Surrogate-model predictions (not simulated directly).

With ML-r2SCAN+rVV10 and r2SCAN, we obtain for Ca1 Ge1 Li2 Se4 (space group I222) a sum of IR intensities of 2208 km/mol.
With ML-r2SCAN, we obtain for YMg3Pd7Rh (space group R3m) a resistivity–mean free path product along the best axis of 15.7 ×10⁻¹⁶ Ω m².
With ML-r2SCAN, we obtain for NbFeSe (space group P-62m) a stiffness coefficient c12 of 75 GPa.
With ML-r2SCAN+rVV10, we obtain for the barium silver telluride BaAg₂Te₂ (space group P1̄) a predicted band gap with SOC of 1.14 eV.
With ML-r2SCAN, we obtain for the Mg-Pd-Ni compound MgPd₆Ni (space group P4/mmm) a transport spin polarisation of 26 %.
With ML-r2SCANh, of the electrons alone, at long wavelengths, we obtain for the zirconium zinc iron oxide Zr₂Zn₃Fe₆O₁₆ (space group P3) an index of refraction of 2.27.
Calculations on CdCr2HfS6 (space group R3) with ML-r2SCAN yield a logarithmic volume derivative of the magnetic moment of 0.42.
With ML-r2SCAN, we obtain for the Sr-Pd-Sc compound SrPdSc₂ (space group Cmcm) a longitudinal wave velocity of 3.89 km s⁻¹.
Calculations on the Sr-Y-Lu-Al compound Sr₅Y₅Lu₄Al₄ (space group C2/m) with ML-r2SCAN yield a CIE L* of 78.1.
Calculations on NaLiCa4Sb2O2 (space group Pmm2) with ML-r2SCAN yield an energy offset between the first and second valence bands of 0.060 eV.
Calculations on Cu5 Ge4 H2 O14 (space group P1̄) with ML-r2SCAN shifted to the HSE06 gap yield a Δn(λ → ∞) of 0.100.
With ML-r2SCAN, we obtain for RhPtAl (space group P63/mmc) a minimum principal-axis bare plasma energy ħω_p,min of 3.81 eV.